A fitted model's guesses for real and hypothetical materials (not first-principles results).

| crystal | symmetry | case | theory | remark | result |
|---|---|---|---|---|---|
| triclinic Li3Ca2SiB7O16 | P-1 | 300 K | ML-r²SCAN | - | phonon thermal conductivity of the isotopically pure crystal 3.3 W/mK |
| β-Al1.5In0.5O3/β-Al0.5Ga1.5O3 heterostructure, coherently strained to (010)-oriented β-Ga2O3 | - | - | an ML model of a dielectric-dependent hybrid + SOC | this method failed a lab check | barrier height for electrons going from β-Al1.5In0.5O3 to β-Al0.5Ga1.5O3 -0.32 eV |
| trigonal SrAgFeF6 | P312 | - | ML-HSE | - | optical dielectric constant 2.25 |
| GdMgPt | P-62m | - | ML-r²SCAN | - | estimated electronic band gap 0.00 eV |
| tetragonal Ni2WO5 | P4mm | (111) surface | ML-r2SCAN+U | - | ionisation energy 6.40 eV |
| monoclinic MgSiAsP | Cc | chromium substituting for silicon (Cr(Si)) | ML-r2SCAN with HSE06 band edges | further charges may be stable | (0/−1) acceptor level above the valence band 1.29 eV |
| hexagonal YCaSi4N7 | P63mc | - | ML-r2SCAN and HSE06 | - | static ε_r 11.8 |
| amorphous As47Mg11Se18Ga24 | - | - | ML-r2SCAN+D3 | a learned potential made the glass | estimated E_g excluding tail states 1.77 eV |